# Estimates from a network trained on simulations (not simulated directly)

With ML-r2SCAN meta-GGA, we obtain for Ag<sub>3</sub>TaTe<sub>4</sub> (No. 215) (remark: without LO-TO splitting) a highest-frequency Γ mode without LO–TO splitting of 200 cm⁻¹.
With ML-r²SCAN+rVV10, we obtain for the (110) surface of RbGaTe2 (I4/mcm) a valence band maximum below the vacuum level of 3.16 eV.
With ML-r²SCAN+D3, we obtain for melt-quenched amorphous As<sub>0.38</sub>Sb<sub>0.05</sub>Se<sub>0.57</sub> (remark: a learned potential made the glass) an energy of formation of -0.03 eV atom⁻¹.
With ML-r²SCAN+rVV10 with HSE06 band edges, we obtain for 1L-GeSe in contact with Pd(111) (remark: this method failed a lab check) a Schottky barrier Φ<sub>n</sub> of 0.91 eV.
With ML-r²SCAN+U, we obtain for AlCrUO<sub>6</sub> (No. 163) a hole effective mass of 5.0 m0.
With ML-r2SCAN meta-GGA, we obtain for the Ni<sub>2</sub>Pt<sub>9</sub>Zn (110) surface (No. 123) a work function of 5.13 eV.
Calculations on Nb<sub>5</sub>Pt<sub>3</sub>O (No. 193) with ML-r2SCAN meta-GGA yield an intrinsic resistivity at 300 K of 115 μΩ cm.
With ML-r2SCAN meta-GGA, we obtain for Zn<sub>2</sub>AlNbO<sub>6</sub> (No. 33) a formation energy from the elements of -2.49 eV atom⁻¹.